Estimated by a model fitted to DFT

We ran surrogate HSE on a complex of a vacant O site and interstitial vanadium in rutile GeO2 (remark: shallow levels aren't counted) and found that its charge-state transition level (2+/+) under the CBM is 1.09 eV.
When a Ge-vacancy complex (Ge_C–Va_C) in diamond (C) is calculated with ML-estimated HSE (remark: shallow levels aren't counted), the charge-state transition level (+/0) under the CBM is 5 eV.
When the B-F pair (B_Hf–F_O) in o-HfO2 (Pca21, no. 29) is calculated with ML-HSE (remark: shallow levels aren't counted), the charge-state transition level (2+/+) under the CBM is 5.4 eV.
We ran ML-predicted HSE on the F-O pair (F_O–O_i) in bixbyite In2O3 (remark: shallow levels aren't counted) and found that its charge-state transition level (2+/+) under the CBM is 2.12 eV.
When the Ca-Ga pair (Ca_Si–Ga_Si) in alpha-quartz SiO2 is calculated with ML-predicted HSE (remark: shallow levels aren't counted), the charge-state transition level (0/-) under the CBM is 5.47 eV.
When the Ti-Cr pair (Ti_Hf–Cr_i) in Hf1 O4 Zr1 (Pc, no. 7) (an ordered alloy) is calculated with ML-HSE (remark: shallow levels aren't counted), the charge-state transition level (-/2-) under the CBM is 0.67 eV.
When the P-Ni pair (P_C–Ni_i) in 4H-SiC is calculated with ML-HSE (remark: shallow levels aren't counted), the charge-state transition level (2+/+) under the CBM is 2.61 eV.
We ran ML-HSE on the C-P pair (C_O–P_Zr) in monoclinic ZrO2 (remark: shallow levels aren't counted) and found that its charge-state transition level (7+/5+) under the CBM is 3.43 eV.
When the As-vacancy pair (As_O–Va_O) in rhombohedral LaAlO3 is calculated with ML-HSE (remark: shallow levels aren't counted), the charge-state transition level (2+/+) under the CBM is 3.19 eV.
We ran ML-predicted HSE on the B-Y pair (B_Si–Y_Si) in sinoite (Si2N2O) (remark: shallow levels aren't counted) and found that its charge-state transition level (+/0) under the CBM is 6.09 eV.
We ran ML-predicted HSE on the B-Ta pair (B_Al–Ta_Al) in w-AlN (remark: shallow levels aren't counted) and found that its charge-state transition level (2+/+) under the CBM is 2.08 eV.
When the Al-Nb pair (Al_Ga–Nb_Ga) in wurtzite GaN (P63mc, no. 186) is calculated with surrogate HSE (remark: shallow levels aren't counted), the charge-state transition level (2+/+) under the CBM is 1.12 eV.
We ran ML-HSE on the As-Co pair (As_Ge–Co_i) in diamond-cubic Ge (Fd-3m, no. 227) (remark: shallow levels aren't counted) and found that its charge-state transition level (+/0) under the CBM is 0.14 eV.
We ran ML-HSE on the Mg-Sn pair (Mg_B–Sn_B) in zinc-blende BN (remark: shallow levels aren't counted) and found that its charge-state transition level (+/0) under the CBM is 5.28 eV.
We ran ML-predicted HSE on Li on Si's site next to a vacancy of Si in beta-Si3N4 (P63/m) (remark: shallow levels aren't counted) and found that its charge-state transition level (5-/6-) under the CBM is 1.94 eV.
We ran ML-predicted HSE on the Mg-W pair (Mg_Ga–W_Ga) in zinc-blende GaAs (F-43m, no. 216) (remark: shallow levels aren't counted) and found that its charge-state transition level (2+/+) under the CBM is 0.93 eV.